Estimates, from a fitted model

Each compound, then its ML-estimated formation enthalpy [eV/atom]
RaBr2 (radium dibromide) | -2.58
Yb2Pu3Ga2Ru9 | -0.35
Cu0.04U0.96N (Fm-3m, no. 225) | -1.51
Na2U7O22 | -3.15
UP2In | -0.78
ThC6 | -0.11
PbUO4 (lead uranate) | -2.66
Cs3NpO4 | -2.46
U2SnH4O10 | -2.22
Np2S5 | -1.55